Predictions of a model fitted to DFT for possibly hypothetical materials:

an ML model of the study of adsorption in HSE06+D4 (starting from r2SCAN's structures) run on NiTa2O6 [P42/mnm], (110) surface finished: energy of adsorption of OH from the D4-corrected HSE06 hybrid functional = 0.61 eV